Q: What does ML-DFT (r2SCAN) give for Ag3ClMoO4 [#215]?
A: The electron effective mass m* is 0.78 m₀.

Task: estimate the ML-r²SCAN+rVV10 result for Br4CeCs2I2 [#139].
Answer: electron effective mass m* 38 m₀

Q: What does ML-r²SCAN+U give for ZrAlO3 [R-3]?
A: The electron effective mass m* is 3.7 m₀.

Q: What does ML-r²SCAN, without spin-orbit coupling, over all directions give for NaO8S2Tm [#11]?
A: The electron effective mass m* is 2.67 m₀.

Task: estimate the ML-r²SCAN+rVV10 result for FrBaSrLaO7 [P4/m].
Answer: electron effective mass m* 0.76 m₀

Task: estimate the ML-DFT (r2SCAN) result for HgLa2MgSe5 [#36].
Answer: electron effective mass m* 0.36 m₀

Q: What does ML-r²SCAN+rVV10 give for Tl2GeCl6 [Fm-3m]?
A: The electron effective mass m* is 0.44 m₀.

Q: What does ML-DFT (r2SCAN) give for Fr4Hg2O16Sb3Sc5 [#2]?
A: The electron effective mass m* is 1.07 m₀.